ML estimates for possibly hypothetical materials

At the ML-r2SCAN level, MnPd4Au [C2/m] shows a shear modulus of elasticity of 53 GPa.
At the ML-r2SCAN level, Mn2SiSe4 [I-42m, #121] shows an electronic part of the relative permittivity (ε_el) of 5.53.
At the ML-r2SCAN level, magnesium pyroborate (Mg2B2O5) [P1, #1] shows a bulk modulus K of 115 GPa.
According to ML-HSE06 + SOC, Zn0.25Mg0.75S/ZnS0.125Se0.875 on Ge(110) (remark: this method failed a lab check) has a CBO (second layer relative to the first layer) of -0.40 eV.
At the ML-r2SCAN level, TiAu3Al [Pm-3m, #221] shows an E_form of -0.33 eV atom⁻¹.
At the ML-r2SCAN level, Ga as a dilute alloying solute in rhodium metal (Rh) [Fd-3m, #227] shows a heat of solution with respect to the pure elemental solute of -1.27 eV.
According to ML-r²SCAN+U, FeMnGa2O6 [R3, #146] (remark: without LO-TO splitting) has a highest optical phonon frequency at Γ of 668 cm^-1.
According to ML-r2SCAN, a stack with a mixed oxide of gallium (50%) and titanium (50%) between amorphous SiO2 and amorphous HfO2 (remark: a learned potential made the glass; this method failed a lab check; the HfO2 is largely crystalline) has a ΔV_th of 0.046 V.
According to ML-r2SCAN, the (10-1) facet of Li8Ti7N12 [C2/m, #12] has an ionization potential (IP) of 3.97 eV.
At the ML-r2SCAN level, Sb2Cu3Te8 [Pbam, #55] shows a shear modulus of elasticity of 11.8 GPa.
At the ML-r2SCAN level, FePtSi [Pnma] shows a plasma energy of 2.92 eV.
At the ML-r²SCAN with hybrid band edges level, the Si–a-Hf2Nb2O9 interface (remark: a learned potential made the glass; this method failed a lab check) shows a CBO (insulator relative to the semiconductor) of 0.48 eV.
According to ML-r²SCAN+rVV10, LiMg2AlTe4 [I-42m, #121] has a bulk modulus K of 35.4 GPa.
At the ML-r2SCAN level, the (113) facet of TaRuRh2 [P4/mmm, #123] shows a WF of 4.61 eV.
According to ML-r2SCAN, amorphous SiO2/HfO2 with an oxide layer of 50% Nb and 50% Lu, at 10.9×10¹⁴ cations/cm² (remark: a learned potential made the glass; this method failed a lab check; the HfO2 is largely crystalline) has a ΔV_th of -0.064 V.
At the ML-r2SCAN level, InAs (001) with a Zr3Au overlayer shows an areal energy density of the interface of -0.61 J m⁻².
According to ML-r2SCAN, Hf5Si3 on Si(110), with segregated Al has an areal energy density of the interface of 0.87 J m⁻².
At the ML-HSE06 + SOC level, the In0.3125Al0.3125Ga0.375As0.625Sb0.375/AlSb interface (substrate: In0.125Al0.875Sb(001)) (remark: this method failed a lab check) shows a VBO (first layer relative to the second layer) of 0.17 eV.
According to an ML model of a dielectric-dependent hybrid + SOC, β-Al1.5Ga0.5O3/β-AlIn0.25Ga0.75O3 on β-Al0.75In0.25GaO3(010) (remark: this method failed a lab check) has a VBO (first layer relative to the second layer) of -0.05 eV.
At the ML-r²SCAN+rVV10 level, CuAlS2 (110) with a KErTe2 (10-14) overlayer (remark: this method failed a lab check) shows an ideal work of separation (W_sep) of 0.46 J m⁻².
At the ML-r2SCAN level, the (001) surface of MnBaSb2O8 [Cmmm] shows a surface energy per unit area of 0.93 J m⁻².
According to ML-r²SCAN with HSE06 band edges, O-terminated diamond (001) with a VIr3 overlayer (remark: this method failed a lab check) has a Φ_Bn of 3.35 eV.
At the ML-r²SCAN with hybrid band edges level, the InP–a-Si0.6Nd0.4O1.8 interface (remark: a learned potential made the glass; this method failed a lab check; 4f levels left out) shows a CBO (insulator relative to the semiconductor) of 3.45 eV.
At the ML-r²SCAN+rVV10 level, HfO2-ZrO2-TiO2-Al2O3 glass (molar ratio 55.2:24:16.7:4.2) (remark: a learned potential made the glass) shows a formation energy relative to the pure elements of -3.62 eV atom⁻¹.
At the ML model of a learned potential level, TiO2-Al2O3 glass (molar ratio 88.9:11.1) shows a dens. of 4.16 g/cm^3.
At the ML-r2SCAN level, Mg6AsP2N [P21/c, #14] shows an estimated E_gap of 1.90 eV.
At the ML-r2SCAN level, the (312) facet of gallium borate (GaBO3) [Cmcm, #63] (from the bulk band edges) shows an ionization potential (IP) of 8.20 eV.
At the ML-r2SCAN level, Mg5Al5Sb [Pmmm, #47] shows an estimated E_gap of 0.00 eV.
At the ML-r2SCAN level, a neutral aluminum monovacancy in LuAl3 [P63/mmc, #194] (in the aluminum-rich limit) shows a defect formation enthalpy ΔH_f of 1.62 eV.
At the ML-r2SCAN level, MgAg [P4/nmm, #129] shows a plasma energy of 8.00 eV.
According to ML-r2SCAN, the (100) facet of CaHf3O7 [P21/m, #11] has an ionization potential (IP) of 5.67 eV.
At the ML-r²SCAN+rVV10 with HSE06 band edges level, NbRu (110) on top of CuGaSe2 (101) (remark: this method failed a lab check) shows a Φ_Bn of 0.54 eV.